A fitted model's guesses for possibly hypothetical materials.

Formula, Method, Remark, Predicted band gap excluding tail states [eV]
amorphous Sb14In8Se78, ML-HSE, a learned potential made the glass, 1.55